Machine-learning estimates, not calculations

compound & theory & remark & ideal work of separation (W$_{sep}$) [J/m2] \\
\hline
film of Cu(110) on Ti$_5$Si$_3$(0001) & ML-r²SCAN+rVV10 & - & 3.66 \\
film of cubic TaN(100) on CdTe(100) & ML-r²SCAN+rVV10 & this method failed a lab check: work of separation & 0.73 \\
film of ScPt$_3$(100) on PbF$_4$(001) & ML-r²SCAN+rVV10 & this method failed a lab check: work of separation & 5.4 \\
film of Ru$_5$Si$_3$(100) on ScAl$_3$(100) & ML-r²SCAN+rVV10 & - & 4.29 \\